Estimates from a network trained on simulations for possibly hypothetical materials (not simulated directly)

When KSb(NO3)F3 (space group Pbca) is calculated with ML-r²SCAN, the electron effective mass m* is 9.5 m_0.